compound & space group & functional & formation enthalpy [eV/atom] \\
\hline
RuCu₃Zn₉ & #12 & ML-DFT-r2SCAN & -0.1 \\